Estimates from a network trained on simulations for possibly hypothetical materials:

## Si0.15625Ge0.84375/Si0.875Ge0.125 interface grown on Si0.5Ge0.5(110)
ML-HSE06+SOC results
remark: this method failed a lab check
ΔEc (second layer relative to the first layer): -0.3 eV

## Si0.84375Ge0.15625/Si0.8125Ge0.1875 interface grown on Si(001)
ML-HSE06+SOC results
remark: this method failed a lab check
ΔEc (second layer relative to the first layer): 0.0 eV

## InP/Ge interface grown on GaAs(001)
ML-HSE06+SOC results
remark: this method failed a lab check
ΔEc (second layer relative to the first layer): 0.1 eV

## In0.1875Ga0.8125As0.6875Sb0.3125/Zn0.625Cd0.375Se interface grown on InP(001)
ML-HSE06+SOC results
remark: this method failed a lab check
ΔEc (second layer relative to the first layer): 0.1 eV

## AlP0.25Sb0.75/In0.75Ga0.25As0.8125P0.1875 on InP(001)
ML-HSE06+SOC results
remark: this method failed a lab check
ΔEc (second layer relative to the first layer): -0.9 eV

## Al0.1875Ga0.8125As/In0.375Ga0.625P on GaAs(001)
ML-HSE06+SOC results
remark: this method failed a lab check
ΔEc (second layer relative to the first layer): 0.1 eV

## AlAs0.125P0.875/In0.0625Al0.75Ga0.1875As interface grown on InP(001)
ML-HSE06+SOC results
remark: this method failed a lab check
ΔEc (second layer relative to the first layer): 0.5 eV

## Zn0.8125Mg0.1875Te/In0.3125Al0.6875As0.875P0.125 interface grown on InP(001)
ML-HSE06+SOC results
remark: this method failed a lab check
ΔEc (second layer relative to the first layer): -0.5 eV

## GaP0.3125Sb0.6875/In0.5625Ga0.4375As interface grown on InP0.9375Sb0.0625(001)
ML-HSE06+SOC results
remark: this method failed a lab check
ΔEc (second layer relative to the first layer): -0.7 eV

## In0.5Ga0.5P/Al0.875Ga0.125As0.8125Sb0.1875 interface grown on GaAs(001)
ML-HSE06+SOC results
remark: this method failed a lab check
ΔEc (second layer relative to the first layer): 0.0 eV

## Al0.8125Ga0.1875As0.75Sb0.25/In0.125Al0.6875Ga0.1875As interface grown on GaAs(001)
ML-HSE06+SOC results
remark: this method failed a lab check
ΔEc (second layer relative to the first layer): 0.1 eV

## In0.4375Al0.5625As0.75Sb0.25/InAs interface grown on AlAs0.5625Sb0.4375(001)
ML-HSE06+SOC results
remark: this method failed a lab check
ΔEc (second layer relative to the first layer): -0.8 eV